Estimates for ideal, clean interfaces

[estimated r2SCAN+rVV10] R-3c Zr3O(11-23) on I-42m Cu2CdSiTe4(001) (remark: this method failed a lab check: work of separation): work of separation per unit area = 2.24 J m-2
[estimated r2SCAN+rVV10] Ir(110)/Ba₂ZnBi₂(011) interface (remark: this method failed a lab check: work of separation): work of separation per unit area = 2.69 J m-2
[estimated r2SCAN+rVV10] BaMgF₄(010)/GdScO₃(001) interface: work of separation per unit area = 1.27 J m-2
[estimated r2SCAN+rVV10] Ta₂Si(101)/NaBr(100) interface (remark: this method failed a lab check: work of separation): work of separation per unit area = 0.65 J m-2
[estimated r2SCAN+rVV10] Ta₂C(01-11)/Y₂BiO₂(103) interface: work of separation per unit area = 1.97 J m-2
[estimated r2SCAN+rVV10] R-3m PtCoO2(0001) on P41212 SiO2(001) (remark: this method failed a lab check: work of separation): work of separation per unit area = 2.92 J m-2
[estimated r2SCAN+rVV10] Fm-3m YSe(100) on P42/mnm MgF2(100) (remark: this method failed a lab check: work of separation): work of separation per unit area = 0.44 J m-2
[estimated r2SCAN+rVV10] NaF(100)/Cu₂CdSiS₄(110) interface: work of separation per unit area = 0.29 J m-2
[estimated r2SCAN+rVV10] Ir(001) on MoB(110) (α-MoB structure) (remark: this method has passed no lab check, and failed one on pairs that react): interface separation energy = 5.15 J m-2
[estimated r2SCAN+rVV10] LaPb₃(110)/TaB₂(10-11) interface: work of separation per unit area = 1.68 J m-2
[estimated r2SCAN+rVV10] Ag₂SiO₃(001)/Na₂Se(110) interface: work of separation per unit area = 1.45 J m-2
[estimated r2SCAN+rVV10] Fd-3m PrPt2(111) on I4/mcm Hf2Si(001): work of separation per unit area = 3.67 J m-2
[estimated r2SCAN+rVV10] PtSn₂(111)/TiO(20-1) interface: work of separation per unit area = 1.51 J m-2
[estimated r2SCAN+rVV10] I4/mmm In(110) on P-4m2 Si3Ge(110) [diamond structure (100)] (remark: this method failed a lab check: work of separation): work of separation per unit area = 1.84 J m-2
[estimated r2SCAN+rVV10] interface between Ca(001) and corundum-type In₂O₃(11−20) (remark: this method failed a lab check: a work of adhesion's change between two substrates): interface separation energy = 2.91 J m-2
[estimated r2SCAN+rVV10] YB₁₂(100)/Ni₂Ge(100) interface: work of separation per unit area = 3.33 J m-2